These calculated values have been blurred a little, so none is exact

α-quartz SiO2 (P3221), Hf at a Si site; approximate HSE06 (remark: at or just beyond a band edge in HSE06); E(0/-1) − E_VBM: 8.01 eV
monoclinic HfO2, nearest-neighbour configuration of one Si atom in place of a host Hf atom and Y substituting for Hf; approximate HSE06 (remark: some electrons of Si_Hf–Y_Hf(-2) may be the host's own; some electrons of Si_Hf–Y_Hf(-3) may be the host's own); energy of the -2/-3 transition above the valence band top: 5.7 eV
monoclinic ZrO2, single Cl atom replacing O with a single F atom replacing O as its nearest neighbour; approximate HSE06; +1/0 level relative to the VBM: 5.09 eV
4H-SiC, F_C substitutional defect and the Ge_Si substitutional defect side by side; approximate HSE06; thermodynamic charge transition level (0/-1) from the valence band: 3.39 eV
wurtzite AlN (P63mc), N vacancy; approximate HSE06; transition level above valence band (+1/0): 4.42 eV
InGaZnO4 (P2/m), complex of the Zn monovacancy and Hf at a site normally held by In at nearest-neighbour separation, an ordered alloy; approximate HSE06 (remark: the host may rearrange around Hf_In–v_Zn(+2); a lower state of Hf_In–v_Zn(+2) may be missing; the host may rearrange around Hf_In–v_Zn(+1)); thermodynamic charge transition level (+2/+1) from the valence band: 0.17 eV
diamond cubic Si, substitutional Al on the Si site immediately neighbouring a vacancy left by a missing Si atom; approximate HSE06; 0/-1 level relative to the VBM: 0.31 eV
C (Fd-3m), As_C-Si_C complex; approximate HSE06; (+1/-1) level measured from the valence band maximum: 4.97 eV